# Predictions of a model fitted to DFT for known or invented materials (not simulated directly)

Sr$_{x}$Pb$_{1-x}$SnO$_{3}$ (x = 0.5)/La$_{0.5}$Bi$_{0.5}$In$_{0.5}$Y$_{0.5}$O$_{3}$ heterojunction, (001) orientation, at the in-plane lattice constant of PbHf$_{0.5}$Ti$_{0.5}$O$_{3}$ | an ML model of a dielectric-dependent hybrid + spin-orbit coupling (remark: this method failed a lab check) | hole barrier from the first layer into the second: -0.37 eV
CaSn$_{x}$Ge$_{1-x}$O$_{3}$ (x = 0.5)/Ca$_{0.5}$Pb$_{0.5}$Zr$_{0.5}$Sn$_{0.5}$O$_{3}$ heterojunction, (001) orientation, at the in-plane lattice constant of SrTiO$_{3}$ | an ML model of a dielectric-dependent hybrid + spin-orbit coupling (remark: this method failed a lab check) | hole barrier from the first layer into the second: -1.59 eV
SrZrO$_{3}$/La$_{x}$Y$_{1-x}$LuO$_{3}$ (x = 0.5) heterojunction, (001) orientation, at the in-plane lattice constant of BiInO$_{3}$ | an ML model of a dielectric-dependent hybrid + spin-orbit coupling (remark: this method failed a lab check) | hole barrier from the first layer into the second: -0.94 eV
KTaO$_{3}$/BaHf$_{x}$Ge$_{1-x}$O$_{3}$ (x = 0.25) heterojunction, (001) orientation, at the in-plane lattice constant of K$_{0.5}$Na$_{0.5}$TaO$_{3}$ | an ML model of a dielectric-dependent hybrid + spin-orbit coupling (remark: this method failed a lab check) | hole barrier from the first layer into the second: -0.25 eV
K$_{x}$Na$_{1-x}$TaO$_{3}$ (x = 0.5)/LaSc$_{x}$Lu$_{1-x}$O$_{3}$ (x = 0.75) heterojunction, (001) orientation, at the in-plane lattice constant of PbZr$_{0.25}$Ge$_{0.75}$O$_{3}$ | an ML model of a dielectric-dependent hybrid + spin-orbit coupling (remark: this method failed a lab check) | hole barrier from the first layer into the second: -0.57 eV
β-(Al$_{x}$Ga$_{1-x}$)$_{2}$O$_{3}$ (x = 0.25)/β-Al$_{x}$In$_{1-x}$GaO$_{3}$ (x = 0.5) heterojunction, (010) orientation, at the in-plane lattice constant of β-AlIn$_{0.25}$Ga$_{0.75}$O$_{3}$ | an ML model of a dielectric-dependent hybrid + spin-orbit coupling (remark: this method failed a lab check) | hole barrier from the first layer into the second: -0.17 eV
PbTiO$_{3}$/BaTiO$_{3}$ heterojunction, (001) orientation, at the in-plane lattice constant of PrScO$_{3}$ | an ML model of a dielectric-dependent hybrid + spin-orbit coupling (remark: this method failed a lab check) | hole barrier from the first layer into the second: 0.83 eV
KTaO$_{3}$/LaAl$_{x}$In$_{1-x}$O$_{3}$ (x = 0.5) heterojunction, (001) orientation, at the in-plane lattice constant of KNbO$_{3}$ | an ML model of a dielectric-dependent hybrid + spin-orbit coupling (remark: this method failed a lab check) | hole barrier from the first layer into the second: 0.00 eV